Values estimated by a neural network for real and hypothetical materials (not calculations).

## Ca₂Sc₂O₅ (space group P4/mmm)
ML-r2SCAN results
highest longitudinal phonon frequency at gamma: 791 cm-1

## AgScSnS₄ (space group Imma)
ML-r2SCAN shifted to the HSE06 gap results
refractive index at 589 nm (along c): 2.97